Read every value below as a machine-learned estimate of what the stated method would give, not as a calculation or measurement. Some random noise has been added.

If surrogate r2SCAN+rVV10 is used for the In(101)-on-wurtzite-type ZnO(10-10) interface carrying a sheet density of 1.0e15 O atoms per cm² (remark: this method failed a lab check: a work of adhesion's change between two substrates), the resulting work of separation (relaxed separated slabs minus the joined interface, per unit area, with the impurity on its preferred side) is about 1.6 J/m².
[surrogate r2SCAN+rVV10] The work of separation for Cu(001) on CaF2(111) (fluorite structure) with O impurities at 7.9e14 cm⁻² between them (remark: this method failed a lab check: a work of adhesion's change between two substrates) is about 0.3 J/m2.
For the interface between Ag(111) and α-cristobalite-type SiO2(111) containing an amount of H equivalent to 0.33 ML (remark: this method failed a lab check: a work of adhesion's change between two substrates), the relaxed separation work expected from surrogate r2SCAN+rVV10 is 0.6 J/m².
Our surrogate r2SCAN+rVV10 estimate of the relaxed separation work for Cr(110) deposited over N at a coverage of 1/4 ML on Ta2C(0001) (anti-CdI2 structure) (remark: this method has passed no lab check, and failed one on pairs that react) is about 5.0 J/m².
The short answer is that the surrogate r2SCAN+rVV10 relaxed film-substrate work of separation for Rh(111) deposited over 3.0 atoms of Cr per square nanometre on Sr-ended SrHfO3(101) (orthorhombic perovskite structure) (remark: this method failed a lab check: a work of adhesion's change between two substrates) is 2.1 J/m².
[surrogate r2SCAN] The relaxed work of adhesion for Al(111) on TaSi2(11-21) (C40 structure) with 5.2e14 atoms/cm² of F where the two meet (remark: not checked against measurements) is about 1.2 J/m².
The short answer is that the surrogate r2SCAN+rVV10 work of separation (relaxed, with the impurity staying on whichever surface gives the lower energy) for Fe(110) on Pt-ended PtCoO2(0001) (delafossite structure) with an amount of H equivalent to 1/2 ML where the two meet (remark: this method has passed no lab check, and failed one on pairs that react) is 4.1 J/m2.
With the surrogate r2SCAN+rVV10 functional, the film-substrate work of separation (including relaxation, with the impurity remaining on the surface where it is more stable) for a film of Pd(111) on Al-ended γ-LiAlO2-type LiAlO2(101) with S at an areal density of 2.4 nm^-2 at the interface (remark: this method failed a lab check: a work of adhesion's change between two substrates) works out to about 1.2 J/m2.
Checked the surrogate r2SCAN relaxed work of adhesion for the Au(001)/ZrO2(210) (polar orthorhombic hafnia structure) interface with 2.6 F atoms per square nanometre (remark: not checked against measurements) and got about 0.79 J/m².
Turning to Ir(001)/rock salt-type TiN(001) with a sheet density of 5.0e14 F atoms per cm² between film and substrate (remark: not checked against measurements), the surrogate r2SCAN relaxed separation work amounts to 0.3 J/m2.
Here the interfacial work of separation (both surfaces relaxed, impurity retained by the one that binds it more strongly) for Zn(0001) in contact with β-gallia-type Ga2O3(100) across an interface containing 12.3 atoms/nm² of C (remark: this method failed a lab check: a work of adhesion's change between two substrates) is given by surrogate r2SCAN+rVV10 as 0.4 J/m².
The surrogate r2SCAN+rVV10 value of the work of separation after relaxation for the W(110)/SiO2(0001) (quartz structure) boundary decorated with Al impurities at 1.2e15 cm⁻² (remark: this method failed a lab check: a work of adhesion's change between two substrates) is 0.5 J/m².
Using surrogate r2SCAN, we find that the relaxed work of separation for the Cu(001)/rock salt-type TiC(110) stack with Mg at 0.50 monolayer coverage between the layers (remark: not checked against measurements) is 1.90 J/m2.
As for Bi(0001)/SiO2(110) (rutile structure) with an amount of Ti equivalent to 2.43 ML between film and substrate (remark: not checked against measurements), the film-substrate work of separation (including relaxation, with the impurity remaining on the surface where it is more stable) with surrogate r2SCAN comes out at 1.1 J/m².
Q: What is the surrogate r2SCAN separation energy per unit area (after relaxation, impurity kept on the side that minimizes the energy) for Nb(110)/GaN(10-10) (wurtzite structure) with Mg at 11.4 atoms per nm² between film and substrate (remark: not checked against measurements)? A: 1.9 J/m².
The short answer is that the surrogate r2SCAN+rVV10 separation energy per unit area (after relaxation, impurity kept on the side that minimizes the energy) for a film of In(101) on orthorhombic perovskite-type YAlO3(100) with 4.4e14 atoms/cm² of N at the interface (remark: this method failed a lab check: a work of adhesion's change between two substrates) is 0.9 J/m2.
